Predictions of a model fitted to DFT for real and hypothetical materials:

[ML-r²SCAN with HSE06 band edges] BeScAlTiO6 (Pna21), interstitial titanium (Ti_{i}), Δμ at the growth limit of lowest defect ΔHf (remark: further charges may be stable): formation energy with Fermi level in mid gap = -1.7 eV
[ML-r²SCAN+rVV10 with HSE06 band edges] 1L-PbI2 contacted by Zn(10-10) (remark: this method failed a lab check): electron barrier = 0.0 eV
[ML-DFT-r2SCAN] cobalt telluride (CoTe3) (P-6m2): shear modulus = 20 GPa
[ML-r²SCAN+rVV10] Ag2HgGeSe4 (110) (I-42m): surface energy = 0.4 J/m2
[ML-DFT-r2SCAN] strontium magnesium vanadium oxide (Sr5Mg4V6O24) (Fddd), (001) face: surface energy = 0.9 J/m2
[ML-DFT-r2SCAN] L21 Co2CrSi (111): surface energy = 2.9 J/m2
[ML-DFT-HSE06] C14H10Cl3NO4 (C2): estimated band gap = 4.0 eV
[ML-r²SCAN with HSE06 band edges] Tb/ZnO(10-10) Schottky contact (remark: this method failed a lab check; 4f levels left out): electron barrier = -0.2 eV
[ML-DFT-r2SCAN] gadolinium iron boride (GdFe3B2) (P6/mmm), (11-23) face: work function = 3.6 eV
[an ML model of the study of adsorption in HSE06 (starting from r²SCAN's structures)] Cs8O (I4/m), (120) surface: adsorption energy of H by HSE06 = -0.2 eV
[ML-r²SCAN+rVV10] 1L-BiOCl contacted by HfTe2: unrelaxed work of separation = 0.2 J/m²
[ML-DFT-r2SCAN] aluminum indium gallium nitride (Al9In2GaN12) (Pnnm): mean lattice thermal conductivity with one isotope of each element at 300 K by the Boltzmann equation in r2SCAN = 60 W/(m K)